# Surrogate-model predictions

Ba3Sm2O6 (P42/ncm) by ML-r2SCANh (remark: without LO-TO splitting) => highest optical phonon frequency at Γ 648 cm-1
AsP (Pnma) by ML-r2SCAN+rVV10 (remark: without LO-TO splitting) => highest optical phonon frequency at Γ 410 cm-1
CuIr2O5 (Pc) by ML-DFT-r2SCAN (remark: without LO-TO splitting) => highest optical phonon frequency at Γ 698 cm-1
K$_3$BO$_3$ (P4/nmm, no. 129) by ML-r2SCAN+rVV10 (remark: without LO-TO splitting) => highest optical phonon frequency at Γ 1282 cm-1
BaAu2O2 (I41/amd) by ML-DFT-r2SCAN (remark: without LO-TO splitting) => highest optical phonon frequency at Γ 553 cm-1
Cr$_2$Si$_3$O$_{12}$ (Pbcn, no. 60) by ML-r2SCAN+U (remark: without LO-TO splitting) => highest optical phonon frequency at Γ 1198 cm-1
Ca$_2$Ag$_2$SiO$_5$ (P-1, no. 2) by ML-DFT-r2SCAN (remark: without LO-TO splitting) => highest optical phonon frequency at Γ 921 cm-1
Mn$_2$ZrS$_6$ (C2/m, no. 12) by ML-r2SCAN+rVV10 (remark: without LO-TO splitting) => highest optical phonon frequency at Γ 371 cm-1
ZnSeO$_4$ (zinc selenate) (Pnma, no. 62) by ML-DFT-r2SCAN (remark: without LO-TO splitting) => highest optical phonon frequency at Γ 941 cm-1
KY(SeO3)2 (Pnma) by ML-DFT-r2SCAN (remark: without LO-TO splitting) => highest optical phonon frequency at Γ 890 cm-1
Ba$_4$O$_3$S (I-42m, no. 121) by ML-DFT-r2SCAN (remark: without LO-TO splitting) => highest optical phonon frequency at Γ 336 cm-1
Nb3V8P4Ir9O36 (R-3m) by ML-DFT-r2SCAN (remark: without LO-TO splitting) => highest optical phonon frequency at Γ 940 cm-1
Sn$_3$O$_4$ (tritin tetroxide) (P4$_2$/mbc, no. 135) by ML-DFT-r2SCAN (remark: without LO-TO splitting) => highest optical phonon frequency at Γ 619 cm-1
Sr$_2$Cu$_3$O$_4$Br$_2$ (I4/mmm, no. 139) by ML-DFT-r2SCAN (remark: without LO-TO splitting) => highest optical phonon frequency at Γ 585 cm-1
LiCrGe$_2$O$_6$ (P2$_1$/c, no. 14) by ML-r2SCAN+U (remark: without LO-TO splitting) => highest optical phonon frequency at Γ 890 cm-1
NiSb$_2$O$_4$ (P2$_1$/c, no. 14) by ML-r2SCAN+U (remark: without LO-TO splitting) => highest optical phonon frequency at Γ 733 cm-1
Sr$_{29}$La$_2$O$_{32}$ (C2/m, no. 12) by ML-DFT-r2SCAN (remark: without LO-TO splitting) => highest optical phonon frequency at Γ 467 cm-1
PrPO$_4$ (praseodymium phosphate) (P2$_1$/c, no. 14) by ML-DFT-r2SCAN (remark: without LO-TO splitting) => highest optical phonon frequency at Γ 1122 cm-1
Sm2CoCrO6 (R-3) by ML-r2SCAN+U (remark: without LO-TO splitting) => highest optical phonon frequency at Γ 698 cm-1
KUCl$_4$ (C2/c, no. 15) by ML-r2SCAN+U (remark: without LO-TO splitting) => highest optical phonon frequency at Γ 245 cm-1
Hf$_3$CoGe$_3$ (C2/m, no. 12) by ML-DFT-r2SCAN (remark: without LO-TO splitting) => highest optical phonon frequency at Γ 291 cm-1
Ba$_2$YFeO$_5$ (Imm2, no. 44) by ML-PBEsol+U (remark: without LO-TO splitting) => highest optical phonon frequency at Γ 692 cm-1
CuSbS$_2$ (copper antimony disulfide) (Cc, no. 9) by ML-DFT-r2SCAN (remark: without LO-TO splitting) => highest optical phonon frequency at Γ 341 cm-1
Mn$_3$Si$_3$O$_{10}$ (C2/c, no. 15) by ML-DFT-r2SCAN (remark: without LO-TO splitting) => highest optical phonon frequency at Γ 1111 cm-1
Sn$_2$S (Cmcm, no. 63) by ML-r2SCAN+rVV10 (remark: without LO-TO splitting) => highest optical phonon frequency at Γ 252 cm-1
Mg$_6$PdO$_8$ (Fm-3m, no. 225) by ML-DFT-r2SCAN (remark: without LO-TO splitting) => highest optical phonon frequency at Γ 601 cm-1
Ca$_3$MnO$_4$ (C2/m, no. 12) by ML-B3LYP (remark: without LO-TO splitting) => highest optical phonon frequency at Γ 494 cm-1
CeNiF$_6$ (Fm-3m, no. 225) by ML-r2SCAN+U (remark: without LO-TO splitting) => highest optical phonon frequency at Γ 558 cm-1
ThTi$_2$O$_6$ (thorium titanate) (P-31m, no. 162) by ML-DFT-r2SCAN (remark: without LO-TO splitting) => highest optical phonon frequency at Γ 708 cm-1
SrYO$_2$F (P4/nmm, no. 129) by ML-DFT-r2SCAN (remark: without LO-TO splitting) => highest optical phonon frequency at Γ 609 cm-1
RbYS$_2$ (P2$_1$2$_1$2$_1$, no. 19) by ML-r2SCAN+rVV10 (remark: without LO-TO splitting) => highest optical phonon frequency at Γ 305 cm-1
BeInBO$_4$ (I-4, no. 82) by ML-DFT-r2SCAN (remark: without LO-TO splitting) => highest optical phonon frequency at Γ 978 cm-1